Surrogate-model predictions

We ran ML-estimated r2SCAN+rVV10 on P63/mmc CuScO2 (11-20)/F-43m AlP (100) and found that its work of separation is 2.23 J/m². We ran ML-estimated r2SCAN+rVV10 on Fm-3m Th (100)/Pnma Pt2Ge3 (100) and found that its work of separation is 3.6 J/m². We ran ML-estimated r2SCAN+rVV10 on P63/mmc Tc (10-10)/P-3m1 CaCd2As2 (10-11) (remark: this method failed a lab check: work of separation) and found that its work of separation is 1.93 J/m². We ran ML-estimated r2SCAN+rVV10 on Im-3m Fe (110)/P4/nmm Ta2Se (001) and found that its work of separation is 1.31 J/m². We ran ML-estimated r2SCAN+rVV10 on Im-3m Na (110)/P6/mmm YbSi2 (11-20) and found that its work of separation is 0.93 J/m². When P63/mmc Pt2B(10-10) on Fm-3m NaCl(100) is calculated with ML-estimated r2SCAN+rVV10 (remark: this method failed a lab check: work of separation), the work of separation is 0.42 J/m². We ran ML-estimated r2SCAN+rVV10 on P42/mnm IrO2 (110)/Pnma Ir2Si (001) and found that its work of separation is 2.49 J/m². When Pm-3m LaPb3 (110)/P6/mmm LaZn5 (0001) is calculated with ML-estimated r2SCAN+rVV10, the work of separation is 1.86 J/m².